Surrogate-model predictions

According to ML-estimated DFT-HSE06, the iron–magnesium complex (Fe_i–Mg_C) in cubic diamond (carbon) (remark: shallow levels aren't counted) has a trap level Et − Ev (0/-1) of 3.44 eV.
At the ML-estimated DFT-HSE06 level, the tantalum–silver complex (Ta_Y–Ag_Y) in bixbyite yttrium oxide (remark: shallow levels aren't counted) shows a trap level Et − Ev (0/-1) of 4.93 eV.
At the estimated DFT-HSE06 level, Ag on Hf's site next to W on Hf's site in monoclinic HfO2 in P21/c (remark: shallow levels aren't counted) shows a trap level Et − Ev (+1/0) of 1.2 eV.
According to ML-estimated DFT-HSE06, the oxygen–manganese complex (O_i–Mn_i) in silicon (Si) (remark: shallow levels aren't counted) has a trap level Et − Ev (+2/+1) of 0.2 eV.